# Machine-learning estimates for possibly hypothetical materials (not first-principles results)

[ML-r2SCAN+rVV10] melt-quenched amorphous La18.8Sr12.3Zr7.8Al2O59.1 (remark: a learned potential made the glass): energy of formation from the elements = -3.51 eV/atom
[ML-r2SCAN+rVV10] monoclinic AgScCaS3 (P21/m), calculated at 300 K: lattice thermal conductivity κ_pure of isotopically pure material = 1.31 W m⁻¹ K⁻¹
[ML-r2SCAN+rVV10] B6H10Cl2O2 (P-1): predicted band gap = 5.29 eV
[ML-r2SCAN with HSE06 band edges] ScGe on top of O-terminated diamond(110) (remark: this method failed a lab check): electron Schottky barrier = 3.35 eV